Task: estimate the ML-r2SCAN+rVV10 result for amorphous Lu36Y24Ti22Si18 oxide (remark: a learned potential made the glass).
Answer: energy of formation -3.57 eV atom⁻¹

Task: estimate the ML-r2SCAN meta-GGA result for the (114) surface of Hg$_2$BeS$_3$ [No. 115].
Answer: specific surface energy 0.30 J m⁻²

Task: estimate the ML-r2SCAN+U+rVV10 result for NaTiCdBr6 [C2].
Answer: formation energy from the elements -1.34 eV atom⁻¹

Task: estimate the ML-HSE06 hybrid DFT result for Gd$_2$TiO$_5$ [No. 63].
Answer: predicted band-gap energy 4.80 eV